Machine-learning estimates, not calculations

HfO2 (space group Pca21), Y replacing a Hf atom beside P at an O site by ML-predicted HSE06 → stabilization energy of the pair in P_O(+5) + Y_Hf(-1) → P_O–Y_Hf(+4) 1.11 eV
alpha-quartz SiO2 (space group P3221), nearest-neighbor pair of a Na_i interstitial and a vacant Si site by surrogate HSE06 → binding energy of the pair in charge state 0 2.47 eV